Estimated by a model fitted to DFT

Formula; Space group; System; Functional; Remark; Result
4H-carborundum; P63mc, No. 186; W–Li complex (W_Si–Li_i); ML-predicted DFT-HSE06; shallow levels aren't counted; transition level above valence band (+1/0) 2.26 eV
wurtzite AlN; P63mc; interstitial Cr next to interstitial Na; surrogate DFT-HSE06; shallow levels aren't counted; transition level above valence band (+2/+1) 3.15 eV
diamond cubic Si; Fd-3m; Mg on Si's site next to a vacancy of Si; surrogate DFT-HSE06; shallow levels aren't counted; transition level above valence band (-1/-2) 0.93 eV
hafnium zirconate; Pc, No. 7; La–Re complex (La_Zr–Re_Hf), ordered alloy phase; ML-DFT-HSE06; shallow levels aren't counted; transition level above valence band (+1/0) 2.85 eV
monoclinic hafnium(IV) oxide; -; Be–Sr complex (Be_Hf–Sr_Hf); ML-predicted DFT-HSE06; shallow levels aren't counted; transition level above valence band (-2/-4) 2.41 eV